Learned estimates of DFT results for materials that may not exist (not calculations)

Q: What does ML-r2SCAN meta-GGA give for Cr3Mg2Ge3 (Immm)?
A: The product of bulk resistivity and mean free path (ρ_0λ) along the optimal axis is 17.4 ×10⁻¹⁶ Ω m².

Task: estimate the ML-r2SCAN meta-GGA result for Ga1 Pd1 Pt2 (#69).
Answer: product of bulk resistivity and mean free path (ρ_0λ) along the optimal axis 10.8 ×10⁻¹⁶ Ω m²

Task: estimate the ML-r2SCAN meta-GGA result for As1 B18 Cd3 Cu2 Se19 (#123).
Answer: product of bulk resistivity and mean free path (ρ_0λ) along the optimal axis 67.9 ×10⁻¹⁶ Ω m²

Q: What does ML-r²SCAN+U give for Ca1 Fe4 Mn4 O24 Sr7 (#160)?
A: The product of bulk resistivity and mean free path (ρ_0λ) along the optimal axis is 47.3 ×10⁻¹⁶ Ω m².